formula  theory  remark  result
amorphous As50Ge50  ML-DFT-HSE06  a learned potential made the glass  predicted band gap excluding tail states 1.59 eV
amorphous Si0.52Ta0.48O1.14N0.73  ML-DFT-HSE06  a learned potential made the glass  predicted band gap including tail states 3.21 eV